Neural-network predictions for real and hypothetical materials (not first-principles results).

Formula & Space group & Case & Theory & Remark & Defect formation energy E^f for a mid-gap Fermi level [eV] \\
\hline
Cd1 Ge1 Na2 O1 Te3 & Cm & vacancy on the Cd sublattice ($\mathrm{V_{Cd}}$), under the most favorable growth conditions for the defect & ML-r²SCAN+rVV10 with HSE06 band edges & further charges may be stable & 1.23 \\